compound, functional, remark, work of separation W_sep without relaxation [J/m²]
amorphous SiO2 covered by Mg3Au, ML-r2SCAN, a learned potential made the glass, 1.2
amorphous ZrO2 covered by AgIn, ML-r2SCAN, a learned potential made the glass, 0.4
amorphous Al2O3 covered by Sr3Sc, ML-r2SCAN, a learned potential made the glass, 2.9
amorphous Al2O3 covered by crystalline W3Hf, ML-r2SCAN, a learned potential made the glass, 3.3
amorphous SiO2 covered by Cu, ML-r2SCAN, a learned potential made the glass, 0.5
amorphous ZrO2 covered by Ti3Co, ML-r2SCAN, a learned potential made the glass, 4.2
amorphous Al2O3 covered by crystalline Ta3VC4, ML-r2SCAN, a learned potential made the glass, 1.3
"amorphous Al2O3 covered by crystalline Ta3Ca, interfacial oxygen 7 nm⁻²", ML-r2SCAN, a learned potential made the glass, 2.2
amorphous HfSiO4 covered by V3Bi, ML-r2SCAN, a learned potential made the glass, 0.3
amorphous Al2O3 covered by Ni3Hf, ML-r2SCAN, a learned potential made the glass, 2.1
amorphous Al2O3 covered by crystalline Ti3TaN4, ML-r2SCAN, a learned potential made the glass, 1.3
amorphous HfO2 covered by ZrTa, ML-r2SCAN, a learned potential made the glass, 3.5
"amorphous HfO2 covered by Y3Ir, interfacial oxygen 7 nm⁻²", ML-r2SCAN, a learned potential made the glass, 3.5
"amorphous Al2O3 covered by largely disordered PbW, interfacial oxygen 2 nm⁻²", ML-r2SCAN, a learned potential made the glass, 1.2
amorphous HfO2 covered by largely disordered RhTi, ML-r2SCAN, a learned potential made the glass, 3.9
"amorphous Al2O3 covered by Ni3Ca, interfacial oxygen 4.5 nm⁻²", ML-r2SCAN, a learned potential made the glass, 2.5